Output of a DFT surrogate (not calculations):

When β-Al0.25In0.5Ga1.25O3/β-AlIn0.25Ga0.75O3 on β-Al1.5In0.25Ga0.25O3(−201) is calculated with an ML model of a dielectric-dependent hybrid with spin–orbit coupling (remark: this method failed a lab check), the conduction band offset of β-AlIn0.25Ga0.75O3 with respect to β-Al0.25In0.5Ga1.25O3 is 0.7 eV.

We ran an ML model of a dielectric-dependent hybrid with spin–orbit coupling on the interface of β-AlxIn1−xGaO3 (x = 0.5) with β-Ga2O3, strained to β-Al0.25In0.25Ga1.5O3 (010) (remark: this method failed a lab check) and found that its conduction band offset of β-Ga2O3 with respect to β-Al0.5In0.5GaO3 is 0.1 eV.

When the interface of KTaxNb1−xO3 (x = 0.25) with NaSbO3, strained to NaTa0.75Nb0.25O3 (001) is calculated with an ML model of a dielectric-dependent hybrid with spin–orbit coupling (remark: this method failed a lab check), the conduction band offset of NaSbO3 with respect to KTa0.25Nb0.75O3 is -0.4 eV.

When NaSbO3/KTaO3 on SrHf0.25Ti0.75O3(001) is calculated with an ML model of a dielectric-dependent hybrid with spin–orbit coupling (remark: this method failed a lab check), the conduction band offset of KTaO3 with respect to NaSbO3 is 1.3 eV.

We ran an ML model of a dielectric-dependent hybrid with spin–orbit coupling on the interface of β-(AlxGa1−x)2O3 (x = 0.375) with β-(AlxGa1−x)2O3 (x = 0.625), strained to β-In0.25Ga1.75O3 (010) (remark: this method failed a lab check) and found that its conduction band offset of β-Al1.25Ga0.75O3 with respect to β-Al0.75Ga1.25O3 is 0.5 eV.

We ran an ML model of a dielectric-dependent hybrid with spin–orbit coupling on the interface of Sr0.5Pb0.5Hf0.5Ge0.5O3 with LaxY1−xLuO3 (x = 0.5), strained to La0.5Bi0.5Al0.75Sc0.25O3 (001) (remark: this method failed a lab check) and found that its conduction band offset of La0.5Y0.5LuO3 with respect to Sr0.5Pb0.5Hf0.5Ge0.5O3 is 2.3 eV.

When the interface of KxNa1−xTaO3 (x = 0.5) with SrSnO3, strained to NdGaO3 (001) is calculated with an ML model of a dielectric-dependent hybrid with spin–orbit coupling (remark: this method failed a lab check), the conduction band offset of SrSnO3 with respect to K0.5Na0.5TaO3 is 0.4 eV.

When the interface of NaNbO3 with SrSnxTi1−xO3 (x = 0.25), strained to LaGa0.25Sc0.75O3 (001) is calculated with an ML model of a dielectric-dependent hybrid with spin–orbit coupling (remark: this method failed a lab check), the conduction band offset of SrSn0.25Ti0.75O3 with respect to NaNbO3 is 0.5 eV.

We ran an ML model of a dielectric-dependent hybrid with spin–orbit coupling on the interface of β-(AlxGa1−x)2O3 (x = 0.25) with β-AlxIn1−xGaO3 (x = 0.5), strained to β-Al0.75In0.5Ga0.75O3 (010) (remark: this method failed a lab check) and found that its conduction band offset of β-Al0.5In0.5GaO3 with respect to β-Al0.5Ga1.5O3 is -0.5 eV.

We ran an ML model of a dielectric-dependent hybrid with spin–orbit coupling on the interface of YxBi1−xInO3 (x = 0.5) with SrTiO3, strained to AgSbO3 (001) (remark: this method failed a lab check) and found that its conduction band offset of SrTiO3 with respect to Y0.5Bi0.5InO3 is -1.4 eV.

We ran an ML model of a dielectric-dependent hybrid with spin–orbit coupling on β-Al0.25In0.25Ga1.5O3/β-AlGaO3 on β-Al0.75In0.5Ga0.75O3(010) (remark: this method failed a lab check) and found that its conduction band offset of β-AlGaO3 with respect to β-Al0.25In0.25Ga1.5O3 is 1.0 eV.

We ran an ML model of a dielectric-dependent hybrid with spin–orbit coupling on the interface of β-AlxIn1−xGaO3 (x = 0.75) with β-Al1.5In0.25Ga0.25O3, strained to β-Ga2O3 (001) (remark: this method failed a lab check) and found that its conduction band offset of β-Al1.5In0.25Ga0.25O3 with respect to β-Al0.75In0.25GaO3 is 0.4 eV.

We ran an ML model of a dielectric-dependent hybrid with spin–orbit coupling on Ca0.5Pb0.5HfO3/Ba0.5Pb0.5SnO3 on Ca0.5Pb0.5HfO3(001) (remark: this method failed a lab check) and found that its conduction band offset of Ba0.5Pb0.5SnO3 with respect to Ca0.5Pb0.5HfO3 is -2.3 eV.

We ran an ML model of a dielectric-dependent hybrid with spin–orbit coupling on the interface of β-(AlxGa1−x)2O3 (x = 0.375) with β-(AlxIn1−x)2O3 (x = 0.75), strained to β-Al1.25In0.25Ga0.5O3 (010) (remark: this method failed a lab check) and found that its conduction band offset of β-Al1.5In0.5O3 with respect to β-Al0.75Ga1.25O3 is 0.0 eV.

We ran an ML model of a dielectric-dependent hybrid with spin–orbit coupling on the interface of β-(AlxGa1−x)2O3 (x = 0.25) with β-Al0.5In0.25Ga1.25O3, strained to β-Al1.25In0.25Ga0.5O3 (001) (remark: this method failed a lab check) and found that its conduction band offset of β-Al0.5In0.25Ga1.25O3 with respect to β-Al0.5Ga1.5O3 is -0.2 eV.

When β-In0.5Ga1.5O3/β-AlIn0.25Ga0.75O3 on β-AlGaO3(010) is calculated with an ML model of a dielectric-dependent hybrid with spin–orbit coupling (remark: this method failed a lab check), the conduction band offset of β-AlIn0.25Ga0.75O3 with respect to β-In0.5Ga1.5O3 is 1.2 eV.

We ran an ML model of a dielectric-dependent hybrid with spin–orbit coupling on β-Al0.25In0.5Ga1.25O3/β-Al0.5In0.5GaO3 on β-Al0.75Ga1.25O3(−201) (remark: this method failed a lab check) and found that its conduction band offset of β-Al0.5In0.5GaO3 with respect to β-Al0.25In0.5Ga1.25O3 is 0.1 eV.

When the interface of KTaO3 with NaSbO3, strained to SrTiO3 (001) is calculated with an ML model of a dielectric-dependent hybrid with spin–orbit coupling (remark: this method failed a lab check), the conduction band offset of NaSbO3 with respect to KTaO3 is -1.0 eV.

When the interface of β-(AlxGa1−x)2O3 (x = 0.625) with β-Al0.5In0.25Ga1.25O3, strained to β-Al1.25In0.25Ga0.5O3 (−201) is calculated with an ML model of a dielectric-dependent hybrid with spin–orbit coupling (remark: this method failed a lab check), the conduction band offset of β-Al0.5In0.25Ga1.25O3 with respect to β-Al1.25Ga0.75O3 is -0.8 eV.

When β-Al1.25Ga0.75O3/β-Al1.25In0.25Ga0.5O3 on β-Al0.5In0.5GaO3(010) is calculated with an ML model of a dielectric-dependent hybrid with spin–orbit coupling (remark: this method failed a lab check), the conduction band offset of β-Al1.25In0.25Ga0.5O3 with respect to β-Al1.25Ga0.75O3 is -0.5 eV.

When K0.5Na0.5NbO3/La0.5Y0.5Ga0.25Sc0.75O3 on KTa0.5Sb0.5O3(001) is calculated with an ML model of a dielectric-dependent hybrid with spin–orbit coupling (remark: this method failed a lab check), the conduction band offset of La0.5Y0.5Ga0.25Sc0.75O3 with respect to K0.5Na0.5NbO3 is 3.3 eV.

When the interface of PbTiO3 with BaZrO3, strained to Ba0.5Pb0.5TiO3 (001) is calculated with an ML model of a dielectric-dependent hybrid with spin–orbit coupling (remark: this method failed a lab check), the conduction band offset of BaZrO3 with respect to PbTiO3 is 1.5 eV.

We ran an ML model of a dielectric-dependent hybrid with spin–orbit coupling on KTa0.25Nb0.75O3/NaSbO3 on NdGaO3(001) (remark: this method failed a lab check) and found that its conduction band offset of NaSbO3 with respect to KTa0.25Nb0.75O3 is -0.3 eV.

When BaTiO3/Ba0.5Ca0.5SnO3 on BaSnO3(001) is calculated with an ML model of a dielectric-dependent hybrid with spin–orbit coupling (remark: this method failed a lab check), the conduction band offset of Ba0.5Ca0.5SnO3 with respect to BaTiO3 is -0.2 eV.